Estimates, from a fitted model

- TiS0.4O1.6: ML-estimated bandgap ~ 2.38 eV
Sn0.9Pb0.1Se0.87S0.1I0.03, ML-estimated band gap: 0.69 eV (RT)
<!-- Tm2Mn2N ML-estimated formation enthalpy: -0.8 eV atom⁻¹ -->
The ML-estimated bulk modulus B of Sn0.85Pd0.15 is 69 GPa.
The ML-estimated lattice constant c associated with Ni3S8 (R-3) is 8.49 Å.
For the model, Si2Ir gets an ML-estimated work function of 4.8 eV.
trigonal BiNb7O19 [P321, no. 150] -> ML-estimated Poisson's ratio ν: 0.37
Quick answer: GdNbBi2O7 has a room-temperature ML-estimated Young's modulus E of 120 gigapascals.
La2IrSb8 — ML-estimated characteristic Debye temperature: 215 kelvins
In contrast, Mn3Cu0.19Ag0.81N0.91 (Pm-3m) has an ML-estimated lattice constant of 4.028 Å.
tetragonal Mg0.25MnGa0.75Rh2 (I4/mmm, no. 139) -> ML-estimated elastic stiffness constant C11: 260 GPa
Keep in mind that the ML-estimated linear thermal expansion coefficient of CrAsS is 7.2 10⁻⁶/K.